Estimates for ideal, clean interfaces

Crystal & Method & Remark & W$_{sep}$ [J/m^2] \\
\hline
NbSb$_{2}$ (20$\bar{1}$) [C2/m]/Pb (111) [Fm$\bar{3}$m] & ML-r2SCAN+rVV10 & - & 1.05 \\
Pm-3m HoTl(111) on P63/mmc Hf2S(0001) & ML-r2SCAN+rVV10 & - & 2.75 \\
NbPd$_{3}$ (112) [I4/mmm]/TaO$_{2}$ (100) [P4$_{2}$/mnm] & ML-r2SCAN+rVV10 & - & 2.14 \\
P63/mmc InGaO3(10-12) on I4/mmm Sr4As2O(001) & ML-r2SCAN+rVV10 & - & 1.11 \\
Ti$_{2}$O (10$\bar{1}$0) [P$\bar{3}$m1]/GeO$_{2}$ (10$\bar{1}$1) [P3$_{1}$21] & ML-r2SCAN+rVV10 & this method failed a lab check: work of separation & 4.13 \\
Sr$_{2}$Sn (001) [Pnma]/LaCuOSe (100) [P4/nmm] & ML-r2SCAN+rVV10 & - & 1.27 \\
Ti$_{3}$SiC$_{2}$ (0001) [P6$_{3}$/mmc]/V$_{3}$Sb (100) [Pm$\bar{3}$n] & ML-r2SCAN+rVV10 & - & 4.1 \\
ZrSi (001) [Cmcm]/W$_{2}$B (101) [I4/mcm] & ML-r2SCAN+rVV10 & - & 4.59 \\
Mo$_{3}$Al$_{2}$C (100) [P4$_{1}$32]/Ba$_{2}$ZnAs$_{2}$ (010) [Ibam] & ML-r2SCAN+rVV10 & this method failed a lab check: work of separation & 1.78 \\
YIr$_{2}$ (111) [Fd$\bar{3}$m]/Mg (10$\bar{1}$0) [P6$_{3}$/mmc] & ML-r2SCAN+rVV10 & - & 2.93 \\
Fm-3m ThN(100) on P-6m2 LiPd(0001) & ML-r2SCAN+rVV10 & - & 3.19 \\
As (0001) [R$\bar{3}$m]/LaBi (100) [Fm$\bar{3}$m] & ML-r2SCAN+rVV10 & - & 0.61 \\
PrPt$_{2}$ (100) [Fd$\bar{3}$m]/BiOF (001) [P4/nmm] & ML-r2SCAN+rVV10 & this method failed a lab check: work of separation & 1.41 \\
Co$_{2}$FeSi (111) [Fm$\bar{3}$m]/Ir$_{2}$P (111) [Fm$\bar{3}$m] & ML-r2SCAN+rVV10 & - & 5.48 \\
Fd-3m MgCu2(111) on P-3m1 TiTe2(0001) & ML-r2SCAN+rVV10 & - & 1.19 \\
In (001) [I4/mmm]/MoSe$_{2}$ (0001) [P6$_{3}$/mmc] & ML-r2SCAN+rVV10 & this method failed a lab check: work of separation & 0.41 \\